Task: estimate the ML-r2SCAN+rVV10 result for Na(110) on Al2SiO5(101) (andalusite structure) (remark: this method failed a lab check).
Answer: work of separation 0.66 J/m²

Q: What does ML-r2SCAN give for CN2Ti4VZr2 [Cmmm]?
A: The predicted band gap is 0.00 eV.